ML-r2SCAN+rVV10 gives C3H7ClOSn [P21/c] a m*_DOS (electrons) of 2.9 m₀.

ML-DFT-r2SCAN predicts that RbBi(SiO3)2 [C2/c] has a m*_DOS (electrons) of 1.98 m₀.

ML-r2SCAN+rVV10 predicts that NbOIBrCl [C2] has a m*_DOS (electrons) of 7.4 m₀.

ML-DFT-r2SCAN predicts that KAl7Si2F30 [R-3] has a m*_DOS (electrons) of 0.62 m₀.

ML-r2SCAN+U gives Ba3Cr2O6 [R-3c] a m*_DOS (electrons) of 7.1 m₀.

ML-r2SCAN+U predicts that CaMn(SO4)2 [P-3m1] has a m*_DOS (electrons) of 1.11 m₀.

ML-r2SCAN+rVV10 gives C2H8Br3CdN [P21/c] a m*_DOS (electrons) of 0.73 m₀.

ML-r2SCAN+rVV10 predicts that Hf3TiS8 [R-3m] has a m*_DOS (electrons) of 1.36 m₀.

ML-r2SCAN+U gives CuWP2O7 [P21] a m*_DOS (electrons) of 4.4 m₀.

ML-DFT-r2SCAN gives BaAu2F8 [I422] a m*_DOS (electrons) of 8.7 m₀.

ML-r2SCAN+rVV10 predicts that N6H2Br2ClF [P21/c] has a m*_DOS (electrons) of 4.8 m₀.

ML-DFT-r2SCAN predicts that Rb2Mg2PoO6 [C2/m] has a m*_DOS (electrons) of 0.65 m₀.

ML-r2SCAN+rVV10 gives C14H12NbN2O4S [P-1] a m*_DOS (electrons) of 6.8 m₀.

ML-r2SCAN+rVV10 predicts that KNaSr4Mg4P6 [R-3] has a m*_DOS (electrons) of 0.91 m₀.

ML-DFT-r2SCAN predicts that SrLa15Ti12O48 [P1] has a m*_DOS (electrons) of 5.8 m₀.

ML-r2SCAN+rVV10 predicts that K3AgBr4 [Pm-3m] has a m*_DOS (electrons) of 0.37 m₀.

ML-r2SCAN+rVV10 predicts that Y4Ge2AtI3 [R3] has a m*_DOS (electrons) of 1.38 m₀.

ML-DFT-r2SCAN gives Sr3Li2Nb2Mo2N10 [Pna21] a m*_DOS (electrons) of 2.8 m₀.

ML-r2SCAN+rVV10 predicts that Ca6Bi3As [P21/c] has a m*_DOS (electrons) of 0.173 m₀.

ML-DFT-r2SCAN predicts that CsRb4SnP3 [C2/m] has a m*_DOS (electrons) of 0.32 m₀.

ML-r2SCAN+rVV10 gives K2CeSc2S6 [C2/m] a m*_DOS (electrons) of 28 m₀.

ML-DFT-r2SCAN predicts that Sr4PtZr3O12 [P-1] has a m*_DOS (electrons) of 1.42 m₀.

ML-r2SCAN+U gives Rb16NaLi7Fe8F48 [C2/c] a m*_DOS (electrons) of 26.4 m₀.

ML-r2SCAN+U+rVV10 gives Fr2LiVCl6 [Fm-3m] a m*_DOS (electrons) of 5.1 m₀.